Machine-learning estimates, not calculations

formula & system & method & result \\
\hline
wurtzite GaN & nearest-neighbor pair of a zirconium atom occupying a gallium site and silver in place of one gallium atom & ML-predicted HSE06 & binding energy (positive if they attract) (Ag_Ga(-2) + Zr_Ga(+1) → Ag_Ga–Zr_Ga(-1)) 1.07 eV \\
silicon & F on the Si sublattice and one In atom in place of a host Si atom side by side & surrogate HSE06 & pair binding energy (F_Si(0) + In_Si(-1) → F_Si–In_Si(-1)) 1.57 eV \\